# Predictions of a model fitted to DFT for real and hypothetical materials

## ordered Al1.5Ga0.5Ag3 (P3)
ML-r2SCAN results
atomic volume: 17.0 Å³ per atom

## AcRu2Al2 (P4/nmm)
ML-r2SCAN results
atomic volume: 19.7 Å³ per atom

## LiAcOBr2 (P4/nmm)
ML-r2SCAN results
atomic volume: 23.1 Å³ per atom

## Y2Sc6P3SeS4 (R-3m)
ML-r2SCAN results
atomic volume: 19.4 Å³ per atom